Estimates for ideal, clean interfaces

HfC(100) covered by IrO₂(110) by estimated r2SCAN+rVV10 => work of separation 3.28 J/m²
Ni₃N(0001) covered by MnIr(101) by estimated r2SCAN+rVV10 => work of separation 4.5 J/m²
Ce(001)/Si-ended FeSi-structured CoSi(111) by estimated r2SCAN+rVV10 (remark: this method has passed no lab check, and failed one on pairs that react) => work of separation 3.78 J/m²
Fm-3m ZrC(100) on R-3m PtCoO2(01-12) by estimated r2SCAN+rVV10 => work of separation 1.89 J/m²
GaSb(110) covered by YB₁₂(110) by estimated r2SCAN+rVV10 (remark: this method failed a lab check: work of separation) => work of separation 1.64 J/m²
Fm-3m Cu(100) on Fd-3m LuRh2(100) by estimated r2SCAN+rVV10 => work of separation 3.76 J/m²
F-43m CuBr(110) on R-3m NaInS2(10-14) by estimated r2SCAN+rVV10 => work of separation 0.47 J/m²
ZnF₂(110) covered by WC(101̄0) by estimated r2SCAN+rVV10 (remark: this method failed a lab check: work of separation) => work of separation 0.8 J/m²
LaPb₃(111) covered by β-Co(111) by estimated r2SCAN+rVV10 => work of separation 2.46 J/m²
VTc(111) covered by Rh(111) by estimated r2SCAN+rVV10 => work of separation 5.38 J/m²
Re(0001)/orthorhombic perovskite-structured CaSnO₃(001) by estimated r2SCAN+rVV10 (remark: this method failed a lab check: a work of adhesion's change between two substrates) => work of separation 2.31 J/m²
Na₂S(111) covered by HfRu(100) by estimated r2SCAN+rVV10 (remark: this method failed a lab check: work of separation) => work of separation 0.97 J/m²
P4/mmm NbRu(101) on P63/mmc BN(0001) by estimated r2SCAN+rVV10 (remark: this method failed a lab check: work of separation) => work of separation 0.85 J/m²
MgAl₂O₄(100) covered by NdOCl(001) by estimated r2SCAN+rVV10 => work of separation 1.51 J/m²
Cu₂ZnGeTe₄(001) covered by NaH(100) by estimated r2SCAN+rVV10 => work of separation 0.65 J/m²
BaCu₂O₂(100) covered by PtCoO₂(0001) by estimated r2SCAN+rVV10 (remark: this method failed a lab check: work of separation) => work of separation 2.49 J/m²
La(001)/ζ-Fe2N-structured Mo₂C(110) by estimated r2SCAN+rVV10 (remark: this method has passed no lab check, and failed one on pairs that react) => work of separation 3.13 J/m²
P-6m2 LiPd(0001) on Pnma Cr3C2(001) by estimated r2SCAN+rVV10 => work of separation 3.33 J/m²
Pt(100) covered by hexagonal La(0001) by estimated r2SCAN+rVV10 => work of separation 4.86 J/m²
TiB(101) covered by TaSb₂(101̄) by estimated r2SCAN+rVV10 => work of separation 2.87 J/m²
Ru(101̄0) covered by Cr(100) by estimated r2SCAN+rVV10 => work of separation 4.41 J/m²
P3121 GeO2(10-10) on C2/m NiPS3(001) by estimated r2SCAN+rVV10 => work of separation 0.63 J/m²
Fm-3m Ir2P(100) on Fd-3m C(100) by estimated r2SCAN+rVV10 (remark: this method failed a lab check: work of separation) => work of separation 6.55 J/m²
NaTmS₂(0001) covered by Hf₃AlN(001) by estimated r2SCAN+rVV10 (remark: this method failed a lab check: work of separation) => work of separation 1.32 J/m²
SrS(100) covered by YAg(111) by estimated r2SCAN+rVV10 (remark: this method failed a lab check: work of separation) => work of separation 1.02 J/m²
NdAlO₃(0001) covered by TaTe₂(201̄) by estimated r2SCAN+rVV10 (remark: this method failed a lab check: work of separation) => work of separation 0.44 J/m²
Nb₃Te(100) covered by YbHg(110) by estimated r2SCAN+rVV10 => work of separation 2.49 J/m²
BaNiO₃(101̄0) covered by YMg(110) by estimated r2SCAN+rVV10 (remark: this method failed a lab check: work of separation) => work of separation 3.8 J/m²
Tc(101̄1) covered by AuZn(110) by estimated r2SCAN+rVV10 => work of separation 3.75 J/m²
InTe(110) covered by LaZn(111) by estimated r2SCAN+rVV10 => work of separation 2.06 J/m²
CdSiAs₂(110) covered by HfGeTe₄(010) by estimated r2SCAN+rVV10 => work of separation 0.32 J/m²
V₃B₄(001) covered by Cs(100) by estimated r2SCAN+rVV10 => work of separation 0.48 J/m²